Learned estimates of DFT results for real and hypothetical materials (not first-principles results):

| compound | method | n-type SBH [eV] |
|---|---|---|
| Cu(111) on top of rock salt-structured KBr(110) | ML-r2SCAN+rVV10 with HSE06 band edges | 2.30 |
| Al(001) on top of Ti-terminated orthorhombic perovskite-structured CaTiO₃(010) | ML-r2SCAN+rVV10 with HSE06 band edges | 0.19 |